Estimates, from a fitted model

Columns: ML-estimated highest optical phonon frequency [wavenumbers]; ML-estimated bulk modulus [GPa]; ML-estimated formation energy [eV/atom]; ML-estimated thermal conductivity [W/(cm K)]; ML-estimated volume per atom [Å³/atom]
EuIF is 250 35.0 -3.1 0.0135 25.5
Rb0.25Na0.75I is 133 14.1 -1.5 0.0103 38.5
Sr2Li2Cr2OF10 is 686 65 -3.4 0.0154 12.52
RbSSiN is 1161 34.1 -1.2 0.0229 21.2
GdCoS$_{0.2968}$O$_{2.6712}$ is 720 141 -2.6 0.0252 12.56
YbAsS$_4$ is 444 33.7 -0.9 0.0202 23.3
PdZn$_2$SrO$_5$ is 667 130 -1.7 0.0209 12.07
PrCrTeO6 is 723 141 -2.4 0.0424 12.99
RhSr$_4$Cl$_4$ is 250 30.0 -1.9 0.0112 30.0
CuAgSe5 is 249 35.3 -0.06 0.0082 22.8
WV$_2$SO$_{11}$ is 1234 45.7 -2.0 0.0260 13.47
Cu$_3$AsSeS$_3$ is 354 77 -0.22 0.0213 19.08
CaPHSnO$_5$ is 1888 51 -2.3 0.0169 12.83
Mg$_2$As$_{1.74}$P$_{0.26}$O$_7$ is 1090 106 -2.3 0.0404 11.69
Cs2FeCl4 is 286 16.9 -1.9 0.0074 32.0
Ca$_5$Sb$_3$F is 268 46.9 -1.7 0.0144 26.9